Surrogate-model predictions for possibly hypothetical materials (not simulated directly).

Calculations on tetragonal ordered Cs1.5K0.5MnBr4 (P4_2/mcm, no. 132) with ML-r2SCAN+U yield a predicted least direct gap of 4.31 eV.
Calculations on orthorhombic ordered MgSb0.5P1.5 (Cmc2_1, no. 36) with ML-r²SCAN yield a predicted least direct gap of 1.90 eV.
With ML-HSE, we obtain for orthorhombic Ba2Na2O3 (Pna2_1, no. 33) a predicted least direct gap of 3.98 eV.
Calculations on triclinic F5FeH11NOSi18 (P-1, no. 2) with ML-r2SCAN+rVV10 yield a predicted least direct gap of 1.37 eV.
With ML-r2SCAN+rVV10, we obtain for monoclinic Ca3O10V2 (C2/m, no. 12) a predicted least direct gap of 2.43 eV.
Calculations on triclinic F6GeSn2 (P-1, no. 2) with ML-r²SCAN yield a predicted least direct gap of 3.91 eV.
Calculations on Nd3Gd6YB2O18 (C2/c) with ML-HSE (remark: 4f levels left out) yield a predicted least direct gap of 5.52 eV.
With ML-HSE, we obtain for triclinic C15H16Se2 (P-1, no. 2) a predicted least direct gap of 3.58 eV.
With ML-r²SCAN, we obtain for Li6S2(S2) (P3m1) a predicted least direct gap of 2.30 eV.
With ML-r²SCAN, we obtain for orthorhombic AcO11Sm3V2 (Cmc2_1, no. 36) (remark: 4f levels left out) a predicted least direct gap of 3.52 eV.
With ML-HSE, we obtain for orthorhombic NaCN (sodium cyanide) (Pnma, no. 62) a predicted least direct gap of 7.24 eV.
Calculations on monoclinic CdCl5NaZn (C2/c, no. 15) with ML-HSE yield a predicted least direct gap of 4.95 eV.